At the ML-r2SCAN meta-GGA level, SnHf₆C (R-3) shows a plasma energy of 2.48 eV. According to ML-r2SCAN meta-GGA, TlAu₄Sc₅ (P4/mmm) has a plasma energy of 4.65 eV. At the ML-r2SCAN meta-GGA level, Ba6Pt2S (R-3) shows a plasma energy of 1.52 eV. According to ML-r2SCAN meta-GGA, InCo₄Nb (F-43m) has a plasma energy of 2.78 eV. According to ML-r2SCAN meta-GGA, Zr2CdC (R-3m) has a plasma energy of 3.89 eV. According to ML-r2SCAN meta-GGA, Ta₈Ti₈Cu₆GePt (R3m) has a plasma energy of 2.11 eV. At the ML-r2SCAN meta-GGA level, Pd₂RhY₃ (Cmmm) shows a plasma energy of 5.44 eV. At the ML-r2SCAN meta-GGA level, Ba2In2Ga (C2/m) shows a plasma energy of 2.18 eV. According to ML-r2SCAN meta-GGA, AuPd₂As₆ (Pca2₁) has a plasma energy of 3.26 eV. At the ML-r2SCAN meta-GGA level, Rh₉La₂Ca (R-3m) shows a plasma energy of 3.43 eV. At the ML-r2SCAN meta-GGA level, GdSi₂RuRh (Fddd) shows a plasma energy of 3.58 eV. According to ML-r2SCAN meta-GGA, Ag₂Ca₄Ba (P2₁/m) has a plasma energy of 2.39 eV. According to ML-r2SCAN meta-GGA, Au₂Ga₃Mg₃La₄ (I222) has a plasma energy of 2.28 eV. At the ML-r2SCAN meta-GGA level, Sr₄GaLa₅ (I4/m) shows a plasma energy of 1.94 eV. At the ML-r2SCAN+U level, Pt₂Mn₂₃Li₇O₃₅ (Cmmm) shows a plasma energy of 1.06 eV. According to ML-r2SCAN meta-GGA, MoNiCoHf (F-43m) has a plasma energy of 3.61 eV. According to ML-r2SCAN meta-GGA, Sr2LaIn8Ga3 (C2/m) has a plasma energy of 3.85 eV. At the ML-r2SCAN meta-GGA level, Au₂Pt₆Pd₃Ho₂ (Ima2) shows a plasma energy of 3.42 eV. At the ML-r2SCAN meta-GGA level, Ti2ZrPd4Si4 (Immm) shows a plasma energy of 1.54 eV. At the ML-r2SCAN meta-GGA level, Cu₄NaSb₂ (R-3m) shows a plasma energy of 4.38 eV. According to ML-r2SCAN meta-GGA, AuInGa3 (P21/m) has a plasma energy of 6.33 eV. At the ML-r2SCAN meta-GGA level, PdAg₃Cu₉Al₇ (Immm) shows a plasma energy of 6.02 eV. According to ML-r2SCAN meta-GGA, yttrium difluoride (I4/mmm) has a plasma energy of 2.46 eV. At the ML-r2SCAN meta-GGA level, CoSiNi₉Sb₂Rh₁₀ (Pmma) shows a plasma energy of 3.23 eV.